Values estimated by a neural network (not simulated directly)

ML-r2SCAN+rVV10 gives amorphous Si18.3Al16.5Sr1.8O63.3 (remark: a learned potential made the glass) a density of 2.7 g/cm^3. ML-r2SCAN+rVV10 predicts that amorphous Ge14.7Zr13.3Hf5.3O66.7 (remark: a learned potential made the glass) has a density of 5.5 g/cm^3. ML-r2SCAN+rVV10 predicts that amorphous Co52Si45Hf3 oxide (remark: a learned potential made the glass) has a density of 3.7 g/cm^3. ML-r2SCAN+rVV10 predicts that amorphous Ta59Si28Hf13 oxide (remark: a learned potential made the glass) has a density of 6.2 g/cm^3. ML-r2SCAN predicts that Ni9Hf glass (remark: a learned potential made the glass) has a density of 10.2 g/cm^3. ML-r2SCAN+rVV10 gives amorphous Y28.5Ti5.6Ta3.4O62.5 (remark: a learned potential made the glass) a density of 5.4 g/cm^3. ML-r2SCAN+rVV10 predicts that amorphous Ti23.8Hf8.8Li1.4O66 (remark: a learned potential made the glass) has a density of 5.5 g/cm^3. ML-r2SCAN+rVV10 gives amorphous Al44La34Hf12Si10 oxynitride with 79% N (remark: a learned potential made the glass) a density of 5.4 g/cm^3. ML-r2SCAN+rVV10 predicts that a-(Al2O3)0.55(B2O3)0.284(SiO2)0.165 (remark: a learned potential made the glass) has a density of 2.7 g/cm^3. ML-r2SCAN+rVV10 gives a-Al0.76Zr0.17Si0.07O0.648N0.648 (remark: a learned potential made the glass) a density of 3.6 g/cm^3. ML-r2SCAN+rVV10 predicts that amorphous Si20.5Mg9.9Ge6.2O63.4 (remark: a learned potential made the glass) has a density of 2.8 g/cm^3. ML-r2SCAN+rVV10 predicts that amorphous AgGaTe (atomic ratio Ag:Ga:Te = 31:12:57) (remark: a learned potential made the glass) has a density of 6.6 g/cm^3.